Neural-network predictions for real and hypothetical materials

Calculations on Np$_6$Sc$_6$Ni$_6$Se (neptunium scandium nickel selenide) (space group #51) with ML-r²SCAN+rVV10 yield an elastic shear modulus of 35.1 GPa.